Estimates for ideal, clean interfaces

crystal  theory  work of separation [J/m²]
Fd-3m LaPt2(111) on P63/mmc Nb2GaC(0001)  ML-predicted r2SCAN+rVV10  3.62
Fm-3m Ni(110) on P6/mmm YCo5(0001)  ML-predicted r2SCAN+rVV10  3.96
Fd-3m MgIn2S4(100) on Pnma CaMnO3(010)  ML-predicted r2SCAN+rVV10  1.45
C2/m ZnV2O6(201) on R-3m YOF(0001)  ML-predicted r2SCAN+rVV10  0.61